Crystal & Symmetry & Functional & Result \\
\hline
SrVMoO6 & P1 & ML-HSE06, on the structure from r²SCAN+U & ion-clamped dielectric constant 4.24 \\
CuO7Y4 & C2/c, No. 15 & ML-HSE06 & ion-clamped dielectric constant 3.95 \\
Li2CuVS4 & P-42m & ML-r²SCAN and r²SCAN+rVV10 & ion-clamped dielectric constant 4.28 \\
CeO6PdSr2 & I-4m2, No. 119 & ML-HSE06 & ion-clamped dielectric constant 5.57 \\
Zr7Ta4O24 & Pmmm & ML-r²SCANh & ion-clamped dielectric constant 4.86 \\
Br3MnRb & Pm-3m, No. 221 & ML-HSE06 & ion-clamped dielectric constant 3.40 \\
Be2Nb2O7 & Ima2 & ML-r2SCAN & ion-clamped dielectric constant 4.90 \\
O7V2Zn2 & C2/c, No. 15 & ML-r2SCAN & ion-clamped dielectric constant 4.13 \\
ZnFeO(BO3) & Pmc21 & ML-HSE06 & ion-clamped dielectric constant 4.07 \\
Ca2Cu2SeTe2 & C2/m, No. 12 & ML-HSE06 & ion-clamped dielectric constant 7.68 \\
CaO16Sc2Si6 & P1, No. 1 & ML-HSE06 & ion-clamped dielectric constant 2.70 \\
K6Rb4BeAl3P7 & Ibam & ML-HSE06 & ion-clamped dielectric constant 5.00 \\
Ag2O4SiZn & I-4, No. 82 & ML-r²SCANh & ion-clamped dielectric constant 3.72 \\
YTiF6 & Immm & ML-r²SCAN+U+rVV10 and HSE06 & ion-clamped dielectric constant 1.95 \\
Cs3H2Sb & Pnma, No. 62 & ML-HSE06 & ion-clamped dielectric constant 4.06 \\
C11H15NO3 & P-1, No. 2 & ML-r2SCAN & ion-clamped dielectric constant 2.69 \\
Au6Cu2Mn3O12Si & P-1, No. 2 & ML-r2SCAN & ion-clamped dielectric constant 9.0 \\
O28Sc8Si4Sr5Te & P4/mnc, No. 128 & ML-r2SCAN & ion-clamped dielectric constant 3.70 \\
BiSSi & P21/c, No. 14 & ML-HSE06 & ion-clamped dielectric constant 10.4 \\
BaO6PbZr2 & Pmc21, No. 26 & ML-HSE06 & ion-clamped dielectric constant 4.78 \\
GeNiO3 & P-1, No. 2 & ML-HSE06 & ion-clamped dielectric constant 3.81 \\
GdKO3Pd & C2/m, No. 12 & ML-r2SCAN & r2SCAN-calculated ε_inf 4.98 \\
CrF7Mo & P-1, No. 2 & ML-r²SCAN+U and HSE06 & ion-clamped dielectric constant 2.64 \\
Cr4CuLaS8 & P21, No. 4 & ML-HSE06 & ion-clamped dielectric constant 9.0 \\
Na4OBr2 & I4/mmm & ML-r2SCAN & r2SCAN-calculated ε_inf 2.74 \\
La3Mg11P11Zn & R-3, No. 148 & ML-r2SCAN & ion-clamped dielectric constant 8.8 \\
ordered Ta0.75Nb0.25AsO5 & Pm, No. 6 & ML-r2SCAN & r2SCAN-calculated ε_inf 3.63 \\
MnO6W2 & Pmn21, No. 31 & ML-r2SCAN & r2SCAN-calculated ε_inf 8.01 \\
Ba2NiO5Zn & P-6m2, No. 187 & ML-HSE06 & ion-clamped dielectric constant 4.85 \\
Ag2AsO4Rb & I-42m, No. 121 & ML-HSE06 & ion-clamped dielectric constant 3.33 \\
GdO6TaTi & P212121, No. 19 & ML-r2SCAN & r2SCAN-calculated ε_inf 5.00 \\
IrO18Sn5Sr7 & P3m1, No. 156 & ML-HSE06 & ion-clamped dielectric constant 3.99 \\